{"formula": "amorphous Si83La17 oxynitride with 19% N", "xc": "an ML model of a learned potential", "density ρ [g/cm³]": 3.2}
{"formula": "61.3SiO2·22.7Ta2O5·16SrO glass", "xc": "an ML model of a learned potential", "density ρ [g/cm³]": 4.5}
{"formula": "Si0.57Y0.33La0.1O0.968N0.545 glass", "xc": "an ML model of a learned potential", "density ρ [g/cm³]": 4.1}
{"formula": "As61Te39 glass", "xc": "an ML model of a learned potential", "density ρ [g/cm³]": 5.2}
{"formula": "As12Sb10Te50S28 glass", "xc": "an ML model of a learned potential", "density ρ [g/cm³]": 4.9}
{"formula": "Ge16Sb24S60 glass", "xc": "an ML model of a learned potential", "density ρ [g/cm³]": 3.5}
{"formula": "Te38Se62 glass", "xc": "an ML model of a learned potential", "density ρ [g/cm³]": 4.9}
{"formula": "Si0.68Sc0.32O1.361N0.319 glass", "xc": "an ML model of a learned potential", "density ρ [g/cm³]": 2.8}
{"formula": "amorphous Ti66Mg29Y5 oxide", "xc": "an ML model of a learned potential", "density ρ [g/cm³]": 4.2}
{"formula": "Ge18As25Te13Se44 glass", "xc": "an ML model of a learned potential", "density ρ [g/cm³]": 4.4}
{"formula": "amorphous Si77La23 oxide", "xc": "an ML model of a learned potential", "density ρ [g/cm³]": 3.2}
{"formula": "amorphous Al53Mg42Ta5 oxide", "xc": "an ML model of a learned potential", "density ρ [g/cm³]": 3.3}
{"formula": "As13Sb26Se61 glass", "xc": "an ML model of a learned potential", "density ρ [g/cm³]": 4.9}
{"formula": "Sc14Ge42S44 glass", "xc": "an ML model of a learned potential", "density ρ [g/cm³]": 3.6}
{"formula": "amorphous Se68Mg32 oxynitride with 27% N", "xc": "an ML model of a learned potential", "density ρ [g/cm³]": 3.7}
{"formula": "Ge24S76 glass", "xc": "an ML model of a learned potential", "density ρ [g/cm³]": 2.3}